Approximate values from a learned model for known or invented materials:

K2ThSe3 (C2/m)
functional: ML-r2SCAN+rVV10
directionally averaged lattice thermal conductivity κl at 300 K for a monoisotopic composition (Peierls–Boltzmann equation, r2SCAN): 1.77 W m⁻¹ K⁻¹

HoO12P4Rb (#15), at 300 K
functional: ML-r2SCAN
isotopically pure lattice thermal conductivity: 1.32 W m⁻¹ K⁻¹

Na2WF6 (P42/mnm), at 300 K
functional: ML-r2SCAN+U
isotopically pure lattice thermal conductivity: 1.75 W m⁻¹ K⁻¹

BaLiMn2N3Sr (#198), at 300 K
functional: ML-r2SCAN
isotopically pure lattice thermal conductivity: 3.5 W m⁻¹ K⁻¹

BeCaSe2 (#156), at 300 K
functional: ML-r2SCAN+rVV10
isotopically pure lattice thermal conductivity: 7.5 W m⁻¹ K⁻¹

cubic pyrochlore Ge2O7Sc2, temperature: 300
functional: ML-r2SCAN
directionally averaged lattice thermal conductivity κl at 300 K for a monoisotopic composition (Peierls–Boltzmann equation, r2SCAN): 4.8 W m⁻¹ K⁻¹

CaO6RhScSr2 (#139), temperature: 300
functional: ML-r2SCAN
directionally averaged lattice thermal conductivity κl at 300 K for a monoisotopic composition (Peierls–Boltzmann equation, r2SCAN): 3.7 W m⁻¹ K⁻¹

B3O6Ru (#12), at 300 K
functional: ML-r2SCAN
isotopically pure lattice thermal conductivity: 30.0 W m⁻¹ K⁻¹

BaBi2MnO6 (#4), at 300 K
functional: ML-r2SCAN
isotopically pure lattice thermal conductivity: 1.33 W m⁻¹ K⁻¹

As10Ga20Ge2S5Sn3 (#152)
functional: ML-r2SCAN
directionally averaged lattice thermal conductivity κl at 300 K for a monoisotopic composition (Peierls–Boltzmann equation, r2SCAN): 9.4 W m⁻¹ K⁻¹

Mg3Al2O6 (R-3m), at 300 K
functional: ML-r2SCAN
isotopically pure lattice thermal conductivity: 18.9 W m⁻¹ K⁻¹

FeMgO2 (#11), at 300 K
functional: ML-r2SCAN+U
isotopically pure lattice thermal conductivity: 13.2 W m⁻¹ K⁻¹